Crystal; Theory; Remark; Work of separation [J/m²]
Al(001)/SrMoO₃(110) (cubic perovskite type); ML-r2SCAN+rVV10; this method failed a lab check; 1.86
Ba(110)/Pd₂Si(101̄1) (Fe2P type); ML-r2SCAN+rVV10; this method failed a lab check; 2.06
CuPd(110)/RuO₂(110) (rutile type); ML-r2SCAN+rVV10; this method failed a lab check; 1.89
Fe(110) on TaB(111) (CrB structure); ML-r2SCAN+rVV10; this method failed a lab check; 4.79
Os(0001)/TaSi₂(0001) (C40 type); ML-r2SCAN+rVV10; this method failed a lab check; 5.53
Mg(0001)/TaN-terminated TaN(0001) (ε-TaN structure); ML-r2SCAN+rVV10; this method failed a lab check; 2.54
Ru(0001)/SrF₂(110) (fluorite type); ML-r2SCAN+rVV10; this method failed a lab check; 0.54
Pb(001)/TeO₂(101) (paratellurite type); ML-r2SCAN+rVV10; this method failed a lab check; 0.35
Cu(001)/BeO(101̄0) (wurtzite type); ML-r2SCAN+rVV10; this method failed a lab check; 0.71
Co(0001)/GaN(101̄0) (wurtzite type); ML-r2SCAN+rVV10; this method failed a lab check; 2.28
Be(0001)/CaWO₄(112) (scheelite type); ML-r2SCAN+rVV10; this method failed a lab check; 0.63
Au(001)/NbC(001) (rock salt type); ML-r2SCAN+rVV10; this method failed a lab check; 1.95
Ca(001)/NaCl(001) (rock salt type); ML-r2SCAN+rVV10; this method failed a lab check; 0.22
Ag(001)/SiO₂(100) (rutile structure); ML-r2SCAN+rVV10; this method failed a lab check; 0.38
Na(110) on Zr-ended Zr2SnC(0001) (211 MAX structure); ML-r2SCAN+rVV10; this method failed a lab check; 1.38
V(110)/Li-terminated LiAlO₂(101) (γ-LiAlO2 type); ML-r2SCAN+rVV10; this method failed a lab check; 1.29